{"formula": "ScNiSb(110)/CaIn₂P₂(0001) stack", "xc": "ML-r2SCAN+rVV10 with HSE06 band edges", "conduction offset (film less substrate) [eV]": -0.71}
{"formula": "TiO₂(101) (I4₁/amd)/monoclinic Ga₂O₃(100) stack", "xc": "ML-r2SCAN+rVV10 with HSE06 band edges", "conduction offset (film less substrate) [eV]": -0.78}
{"formula": "PbSe(110)/KPrO₂(101̄4) stack", "xc": "ML-r2SCAN+rVV10 with HSE06 band edges", "remark": "4f levels left out", "conduction offset (film less substrate) [eV]": -2.97}
{"formula": "SrO₂(001)/LaOF(001) stack", "xc": "ML-r2SCAN+rVV10 with HSE06 band edges", "conduction offset (film less substrate) [eV]": -1.33}